Neural-network predictions for materials that may not exist (not first-principles results).

[ML-r²SCAN] (114)-oriented SrMgZn3 surface (P4_2/mmc): E_surf = 0.8 J/m^2
[ML-r2SCAN+rVV10] (110)-oriented LiYSc2S4 surface (P4/mmm): E_surf = 0.8 J/m^2